Machine-learning estimates, not calculations

SnSe (010) [Cmcm] with a tetragonal Nb4N5 (001) overlayer was studied in surrogate r2SCAN+rVV10 (remark: this method failed a lab check: work of separation), where its work of separation (WoS) equals 0.9 J/m².

hexagonal NiAs (10-10) with an orthorhombic Nb3B4 (101) overlayer was studied in surrogate r2SCAN+rVV10, where its work of separation (WoS) equals 2.8 J/m².

Within surrogate r2SCAN+rVV10, tetragonal ThSiO4 (100) with a trigonal Hf2N2S (0001) overlayer is found to have a work of separation (WoS) of 1.6 J/m².

cubic ThN (100) with a hexagonal AlTi4N3 (0001) overlayer was studied in surrogate r2SCAN+rVV10, where its work of separation (WoS) equals 2.3 J/m².

cubic Ag2O (110) with a hexagonal Re (0001) overlayer was studied in surrogate r2SCAN+rVV10 (remark: this method failed a lab check: work of separation), where its work of separation (WoS) equals 3.4 J/m².

rhombohedral LaAlO3 (0001) with a cubic ScB12 (111) overlayer was studied in surrogate r2SCAN+rVV10 (remark: this method failed a lab check: work of separation), where its work of separation (WoS) equals 1.7 J/m².

Within surrogate r2SCAN+rVV10, Pm-3n Nb3Au(110) on Fm-3m Al(110) is found to have a work of separation (WoS) of 3.9 J/m².

cubic ZrO2 (111) with a TiSi2 (001) [Fddd] overlayer was studied in surrogate r2SCAN+rVV10 (remark: this method failed a lab check: work of separation), where its work of separation (WoS) equals 1.4 J/m².

Within surrogate r2SCAN+rVV10, hexagonal LiO (10-10) with a rhombohedral Ba3Nb2O8 (01-12) overlayer is found to have a work of separation (WoS) of 1 J/m².

trigonal Sc2C (01-11) with a cubic Ca (110) overlayer was studied in surrogate r2SCAN+rVV10, where its work of separation (WoS) equals 1.2 J/m².

cubic TiRe (100) with a cubic V3Si (100) overlayer was studied in surrogate r2SCAN+rVV10, where its work of separation (WoS) equals 5.6 J/m².

Within surrogate r2SCAN+rVV10, cubic CdSe (110) with a monoclinic Ta2Se3 (10-1) overlayer (remark: this method failed a lab check: work of separation) is found to have a work of separation (WoS) of 0.3 J/m².